Surrogate-model predictions for possibly hypothetical materials (not simulated directly)

We ran ML-DFT (r2SCAN) on Ti$_3$Rh$_5$ on top of AlSb(110) and found that its interface energy per unit area is 0.36 J/m2.
When CuTe on top of Si(100) is calculated with ML-DFT (r2SCAN), the interface energy per unit area is 0.51 J/m2.
We ran ML-DFT (r2SCAN) on YSi on top of Ge(111) and found that its interface energy per unit area is 0.03 J/m2.
When ScPd$_2$Ga on top of 6H-SiC(000$\bar{1}$) is calculated with ML-DFT (r2SCAN), the interface energy per unit area is 1.43 J/m2.
We ran ML-DFT (r2SCAN) on NbSi$_2$ on top of α-Ga$_2$O$_3$(0001) and found that its interface energy per unit area is -0.22 J/m2.
We ran ML-DFT (r2SCAN) on Au$_2$Ga on top of AlN(10$\bar{1}$0) and found that its interface energy per unit area is 1.38 J/m2.
When BeCu on top of Ge(110) is calculated with ML-DFT (r2SCAN), the interface energy per unit area is 1.20 J/m2.
When LaSi on CdS(0001) is calculated with ML-DFT (r2SCAN), the interface energy per unit area is -2.05 J/m2.